Values estimated by a neural network for possibly hypothetical materials

hexagonal CaGa2AlON3 (space group P63mc), Ga interstitial, in the growth that favours it most by ML-r²SCAN with HSE06 band edges (remark: further charges may be stable) -> formation energy ΔE_f with the Fermi level at the center of the bandgap 4.77 eV
tetragonal Y4Rh intermetallic (space group I41/amd) by ML-r²SCAN -> predicted bandgap 0.00 eV
Ta(110)/TiSi(210) (FeB structure) by ML-r²SCAN+rVV10 (remark: this method failed a lab check) -> interface separation energy 4.02 J/m²
CdTe/CdS0.125Se0.25Te0.625 interface, strained to CdTe (001) by ML-HSE06 + spin-orbit coupling (remark: this method failed a lab check) -> ΔE_c (CdS0.125Se0.25Te0.625 relative to CdTe) -0.33 eV
Na(110)/MgCO3(10−14) (calcite structure) by ML-r²SCAN+rVV10 with HSE06 band edges -> electron barrier height 1.29 eV
I4/mmm WSi2(110) on Fm-3m CaS(100) by ML-r²SCAN+rVV10 (remark: this method failed a lab check) -> work of separation per unit area 0.91 J/m²
In0.5625Al0.375Ga0.0625As/MgS0.625Te0.375 on CdS(001) by ML-HSE06 + spin-orbit coupling (remark: this method failed a lab check) -> ΔE_c (MgS0.625Te0.375 relative to In0.5625Al0.375Ga0.0625As) 0.81 eV
SrBe2P2 (space group P-3m1), (01-11) surface by ML-r²SCAN -> ionisation energy 3.61 eV